1. Y3Mg2Pd2 in Cmmm, orthorhombic, (151) face: ML-r2SCAN meta-GGA surface formation energy 1.05 J/m²
2. Y3BO6 in C2/m, monoclinic, (112) face: ML-r2SCAN meta-GGA surface formation energy 0.97 J/m²